## La$_3$CoAlS$_7$ (P6$_3$)
ML-DFT (r2SCAN) results
gap slope with pressure: -41 meV/GPa